ML estimates for known or invented materials

Formula  Theory  Contact potential Vc [eV]
I41/amd WB(001) on P6/mmm BaAg5(11-21)  ML-r²SCAN+rVV10  1.23
Ti (10-11) on a ZrH2 (101) substrate  ML-r²SCAN+rVV10  0.27
YB4 (100) on a CrSb (10-10) substrate  ML-r²SCAN+rVV10  -1.20
V2GaC (0001) on a Ca (111) substrate  ML-r²SCAN+rVV10  1.79
P-62m TaN(10-10) on P-62m TaN(11-20)  ML-r²SCAN+rVV10  -1.92
I41md NbP(101) on P63/mcm Mn5Ge3(0001)  ML-r²SCAN+rVV10  0.93
BaNb7O9 (001) on a TiSi2 (001) (Fddd) substrate, coincidence cell 2  ML-r²SCAN+rVV10  -0.44
Fm-3m Ir(111) on I4/mcm Nb5Ge3(101)  ML-r²SCAN+rVV10  1.66
Na (100) on a LaBe (110) (Pm-3m) substrate  ML-r²SCAN+rVV10  -0.32
Hf5Si3 (10-10) on a NbAs2 (001) substrate  ML-r²SCAN+rVV10  -0.57
Sn (100) on an Al (110) substrate  ML-r²SCAN+rVV10  -0.09
Pt2Si (101) on a NbSi2 (0001) substrate  ML-r²SCAN+rVV10  0.97